In place of calculations or measurements, all entries below give a machine-learned model's estimate of what the named method would yield. Some random noise has been added.

In this work, the complex binding energy (sum of the two neutral formation energies minus that of the neutral pair) for substitutional Se on the S site next to Br occupying one S site in monolayer MoS2 at the ML-predicted HSE06 level is 0.62 eV.
System: an interstitial Ti atom adjacent to the Sn_Ge substitutional defect in germanium; functional: ML-predicted HSE06; defect-pair binding energy (all species neutral, positive for attraction): 0.4 eV.
ML-predicted r2SCAN relaxed separation work (lower of the values for leaving the impurity on the film or on the substrate) for calcium hexaboride-type YB6(111) covered first with an amount of F equivalent to 0.44 ML and then with Cu(111) (remark: not checked against measurements): 0.3 J/m².
With the ML-predicted r2SCAN functional, the interfacial segregation energy (energy at the preferred interface site, taking the semiconductor interior as zero) for S occupying one Ge site placed at the ZrVSi-on-Ge(110) interface (remark: an idealized interface) works out to -4.0 eV.
For a system consisting of substitutional Cr on the Ge site and B at a site normally held by Si side by side in SiGe, ordered as zinc blende (the real alloy is random) (remark: all defects neutral), the ML-predicted HSE06 defect-pair binding energy is 0.1 eV.
Within ML-predicted r2SCAN+rVV10, the work of separation after relaxation for Nb(110) on S-ended Ti2SC(0001) (211 MAX structure) with Si at 1/3 monolayer coverage where the two meet (remark: this method has passed no lab check, and failed one on pairs that react) comes to 1.2 J/m2.
In the ML-predicted r2SCAN+rVV10 description of Ag(111) on ZrO2(-111) (baddeleyite structure) with an amount of S equivalent to 0.89 ML between them (remark: this method failed a lab check: a work of adhesion's change between two substrates), the relaxed adhesion energy (work per area to split the interface, minimized over which surface keeps the impurity) is 0.38 J/m².
If you need the pair binding energy for the nearest-neighbour pair of Sc substituting for Ge and the N_Si substitutional defect in SiGe, ordered as zinc blende (the real alloy is random) (remark: all defects neutral), ML-predicted HSE06 gives 3.10 eV.
System: a complex of the Ag interstitial and an interstitial W atom at nearest-neighbour separation in polar orthorhombic HfO2; functional: ML-predicted HSE06; pair binding energy (energy of the isolated neutral defects minus that of the neutral pair): 0.4 eV.
When the Mg-on-Si substitution at the plane of contact between V2B3 (relaxed from COD 1510956) and Si(001) (remark: an idealized interface) is treated with ML-predicted r2SCAN, the segregation energy (energy change on moving the dopant from inside the semiconductor to its most stable interface site) is -3.5 eV.
Entry for the Sn(100)/MnP-type PtSi(210) interface after the addition of 2.8 atoms of C per square nanometre (remark: not checked against measurements): ML-predicted r2SCAN relaxed adhesion energy (work per area to split the interface, minimized over which surface keeps the impurity) = about 1.6 J/m².
